Machine-learning estimates, not calculations

## 4H-SiC in P63mc, S on C's site next to S on C's site
ML-HSE results
remark: shallow levels aren't counted
(2+/1+) thermodynamic transition level above the valence band edge: 2.72 eV

## HfO2 in Pca21, Na-N pair (Na_i–N_O)
surrogate HSE results
binding energy for E_F = E_v + E_g/2 (isolated defects minus complex): 0.32 eV